Learned estimates of DFT results (not simulated directly)

When the MoTe2 monolayer/NiTe2 interface is calculated with ML-r2SCAN+rVV10, the unrelaxed work of separation W_sep is 0.31 J m⁻².
We ran ML-r2SCAN with hybrid band edges on the Hf0.8Si0.2O1.45N0.36/InGaSb2 interface (remark: a learned potential made the glass; this method failed a lab check) and found that its electron barrier height is 2.78 eV.
When TiO2-terminated BaTiO3 (001) with a Sn (100) overlayer is calculated with ML-r2SCAN+rVV10 (remark: this method failed a lab check), the work of separation W_sep is 0.74 J m⁻².
When NaCl (100) (Fm-3m)/BaSnO3 (100) (Pm-3m), lattice match 2 is calculated with ML-r2SCAN+rVV10 (remark: this method failed a lab check), the work of separation W_sep is 0.83 J m⁻².
When a crystalline TaTiN2 gate electrode on SiO2 is calculated with ML-DFT-r2SCAN (remark: a learned potential made the glass), the unrelaxed work of separation is 0.42 J m⁻².
We ran an ML model of a dielectric-dependent hybrid with spin–orbit coupling on AgSbO3/BaHf0.25Ge0.75O3 on Ca0.5Pb0.5Hf0.25Sn0.75O3(001) (remark: this method failed a lab check) and found that its valence band offset of AgSbO3 with respect to BaHf0.25Ge0.75O3 is 0.59 eV.
We ran ML-DFT-r2SCAN on the (110) α-PbO2-type zinc fluoride surface and found that its IP is 8.41 eV.
We ran ML-DFT-PBEsol on the (001) AlNiBaSi2 surface (P4/nmm, tetragonal) and found that its specific surface energy is 0.71 J m⁻².
We ran ML-DFT-HSE06 on the (0001) CsSbTe2 surface (R-3m, rhombohedral) (from the bulk band edges) and found that its IP is 2.17 eV.
When amorphous Si42Sn36Fe22 oxide is calculated with ML-DFT-r2SCAN (remark: a learned potential made the glass), the εs is 8.6.
When one magnesium and one arsenic atom with their lattice sites swapped in Mg4As2O9 (P-3c1, trigonal) (charge: 0) is calculated with ML-DFT-r2SCAN, the total energy change on exchanging the positions of two nearby atoms is 2.62 eV.
We ran ML-DFT-r2SCAN on a dilute Ni solute in Al (P63/mmc) and found that its impurity solution energy relative to its pure element is -0.82 eV.